These calculated values have been blurred a little, so none is exact.

In this work, the lowest energy found relative to the nearest pair (charge +1, 4.33 Å apart) for the Ca-vacancy pair (Ca(Al)–V(O)) in α-Al2O3 at the approximate r²SCAN level is about 1.16 eV.
Approximate r²SCAN predicts the lowest energy found relative to the nearest pair (charge +3, 3.73 Å apart) for the F-Sn pair (F(N)–Sn(Ga)) in wurtzite GaN (P6_3mc, #186) to be about -0.54 eV.
The short answer is that the approximate r²SCAN lowest energy found relative to the nearest pair (charge +1, 4.31 Å apart) for the Ga-Hf pair (Ga(Al)–Hf(Al)) in theta-Al2O3 is about 0.02 eV.
We consider the As-P pair (As(Ge)–P(Ge)) in diamond-cubic Ge (Fd-3m, #227), for which the approximate r²SCAN lowest energy found relative to the nearest pair (charge +2, 4.01 Å apart) is -0.30 eV.
In the case of F on O's site next to Li on Be's site in wurtzite BeO (P63mc), the lowest energy found relative to the nearest pair (charge 0, 3.16 Å apart) from approximate r²SCAN is about 0.56 eV.
Approximate r²SCAN puts the lowest energy found relative to the nearest pair (charge 0, 4.56 Å apart) for the F-N pair (F(O)–N(O)) in ferroelectric orthorhombic HfO2 at about 0.06 eV.
The approximate r²SCAN functional places the lowest energy found relative to the nearest pair (charge -1, 3.3 Å apart) for Be on Ga's site next to S on O's site in β-Ga2O3 (C2/m) at about 0.38 eV.
When the Be-N pair (Be(Ga)–N(O)) in β-Ga2O3 (C2/m, #12) is treated with approximate r²SCAN, the lowest energy found relative to the nearest pair (charge -2, 4.23 Å apart) is -0.7 eV.
The approximate r²SCAN number for the lowest energy found relative to the nearest pair (charge 0, 4.5 Å apart) of the Cd-Ge pair (Cd(Ga)–Ge(Ga)) in wurtzite GaN (P6_3mc, #186) is about 0.14 eV.
In the approximate r²SCAN description of F on O's site next to Sc on Hf's site in HfO2 (Pca21), the lowest energy found relative to the nearest pair (charge 0, 4.94 Å apart) is 0.32 eV.
If approximate r²SCAN is used for Be on B's site next to C on B's site in BN (F-43m), the resulting lowest energy found relative to the nearest pair (charge 0, 3.61 Å apart) is 0.49 eV.
We consider Pt on Si's site next to a vacancy of Si in diamond cubic Si (Fd-3m), for which the approximate r²SCAN lowest energy found relative to the nearest pair (charge -2, 4.52 Å apart) is 3.4 eV.
In this work, the lowest energy found relative to the nearest pair (charge +2, 4.71 Å apart) for the Sb-Sb pair (Sb(Ge)–Sb(Ge)) in alpha-Ge at the approximate r²SCAN level is about -0.08 eV.
Note that the approximate r²SCAN lowest energy found relative to the nearest pair (charge -1, 4.14 Å apart) for P on Se's site next to a vacancy of W in 2H-WSe2 (P63/mmc) (remark: P_Se–v_W can rearrange into a lower defect) is about 0.1 eV.
Note that the approximate r²SCAN lowest energy found relative to the nearest pair (charge +1, 3.86 Å apart) for the Cl-Ga pair (Cl(O)–Ga(Al)) in α-Al2O3 is about 0.1 eV.
According to approximate r²SCAN, the lowest energy found relative to the nearest pair (charge -2, 4.16 Å apart) for C on O's site next to Si on Hf's site in HfO2 (Pca21) equals about 1.2 eV.
Within the approximate r²SCAN approximation, the lowest energy found relative to the nearest pair (charge +3, 4.57 Å apart) for the Cl-Si pair (Cl(O)–Si(Zn)) in wurtzite ZnO (P6_3mc, #186) takes the value -0.98 eV.
